Estimated by a model fitted to DFT

{"compound": "α-GaN", "system": "nearest-neighbor pair of a Zr_Ga substitution and arsenic in place of one nitrogen atom", "method": "ML-HSE06", "pair binding energy for a Fermi level at the conduction band's bottom [eV]": -0.14}
{"compound": "Hf0.5Zr0.5O2 in hafnia's polar orthorhombic form, with Hf and Zr in alternate (001) planes", "system": "Al on the Zr sublattice and interstitial Cu on neighbouring sites", "method": "ML-estimated HSE06", "fixed-charge binding energy (q = +2) [eV]": 1.06}
{"compound": "monoclinic HfO2", "system": "aluminum in place of one hafnium atom paired with nickel substituting for hafnium", "method": "ML-estimated HSE06", "remark": "shallow levels aren't counted", "ε(-1/-2) above the valence band maximum [eV]": 1.92}
{"compound": "ZrO2", "system": "interstitial Ru atoms [+2], monoclinic", "method": "ML-estimated r2SCAN", "migration enthalpy [eV]": 3.43}
{"compound": "diamond", "system": "S in place of one C atom paired with a Cu atom at an interstitial site", "method": "ML-HSE06", "pair binding energy at total charge 0 [eV]": 2.43}
{"compound": "cubic GaP", "system": "nearest-neighbour configuration of the Ti-on-Ga substitution and an extra P atom between lattice sites", "method": "ML-predicted HSE06", "remark": "shallow levels aren't counted", "-1/-2 level, VBM-referenced [eV]": 2.21}
{"compound": "4H-SiC", "system": "scandium substituting for silicon beside substitutional chlorine on the carbon sublattice", "method": "ML-HSE06", "Fermi-level-dependent binding energy at mid-gap [eV]": 2.28}
{"compound": "rutile stannic oxide", "system": "defect pair of a nitrogen dopant on an oxygen site and the vanadium interstitial", "method": "estimated hybrid DFT (HSE06)", "complex binding energy ((N(O)-vanadium(i))^0 from N(O)^- + vanadium(i)^+, positive means attraction) [eV]": 1.31}
{"compound": "zircon-type ZrSiO4", "system": "one Ge atom in place of a host Si atom paired with Zn at a site normally held by Zr at nearest-neighbour distance", "method": "ML-HSE06", "binding energy in the neutral charge state [eV]": 0.29}
{"compound": "zincite (ZnO)", "system": "single Cr interstitial immediately neighbouring one N atom in place of a host O atom", "method": "ML-estimated HSE06", "binding energy (positive if they attract) (Fermi level at mid-gap) [eV]": 1.72}
{"compound": "InGaZnO4", "space_group": "P2/m", "system": "Si on Zn's site next to a vacancy of In, an ordered alloy", "method": "ML-estimated HSE06", "fixed-charge binding energy (q = +2) [eV]": 0.46}
{"compound": "2H-MoS2", "space_group": "P63/mmc", "system": "lithium atom occupying a molybdenum site paired with an extra, interstitial iron atom", "method": "estimated HSE06", "neutral-state association energy [eV]": 3.33}